Machine-learning estimates, not calculations

{"formula": "beta-Si3N4", "sg": "P63/m", "case": "B on Si's site next to C on Si's site", "xc": "surrogate HSE06", "remark": "shallow levels aren't counted", "ε(0/+) − Ev [eV]": 0.42}
{"formula": "4H-SiC", "sg": "P6_3mc", "case": "C–Te complex (C_i–Te_Si)", "xc": "ML-predicted HSE06", "remark": "shallow levels aren't counted", "ε(0/+) − Ev [eV]": 1.05}
{"formula": "wurtzite AlN", "sg": "P63mc", "case": "Sn on Al's site next to Ti on Al's site", "xc": "estimated HSE06", "remark": "shallow levels aren't counted", "acceptor ionization energy (−/0) [eV]": 4.3}
{"formula": "h-BN", "sg": "P6_3/mmc", "case": "Sn–O complex (Sn_B–O_N)", "xc": "ML-HSE06", "remark": "shallow levels aren't counted", "acceptor ionization energy (−/0) [eV]": 5.25}
{"formula": "monoclinic ZrO2", "sg": "P21/c", "case": "C on Zr's site next to a vacancy of O", "xc": "estimated HSE06", "remark": "shallow levels aren't counted", "ε(4−/3−) − Ev [eV]": 4.9}
{"formula": "wurtzite GaN", "sg": "P63mc", "case": "Ti on Ga's site next to interstitial F", "xc": "estimated HSE06", "remark": "shallow levels aren't counted", "ε(+/2+) − Ev [eV]": 0.23}
{"formula": "HfO2", "sg": "Pca2_1", "case": "Sr–Re complex (Sr_Hf–Re_Hf)", "xc": "surrogate HSE06", "remark": "shallow levels aren't counted", "ε(3−/2−) − Ev [eV]": 4.93}
{"formula": "wurtzite ZnO", "sg": "P63mc", "case": "interstitial Cu next to interstitial Ni", "xc": "estimated HSE06", "remark": "shallow levels aren't counted", "ε(2+/3+) − Ev [eV]": 0.43}